# Properties predicted by machine learning for materials that may not exist (not simulated directly)

Compound, Space group, Theory, Absorption of a small sphere in water (700 to 1350 nm) [μm²/μm³]
MgRhGe3, Cmmm, ML-DFT (r2SCAN), 6.02
Y2MgInC, P4/mmm, ML-DFT (r2SCAN), 8.9
Ag5Ge2O6, P-31m, ML-DFT (r2SCAN), 10.1
Y12Zn3Cu12Ni3Pb2, R-3m, ML-DFT (r2SCAN), 5.81
Ag3Te2O4, C2/m, ML-r2SCAN+rVV10, 9.9
intermetallic YMgNi2Sn2, P-3m1, ML-DFT (r2SCAN), 8.8
intermetallic Mg2AgAu, R-3m, ML-DFT (r2SCAN), 2.84
intermetallic Sc4Zn3Sn, R-3m, ML-DFT (r2SCAN), 4.40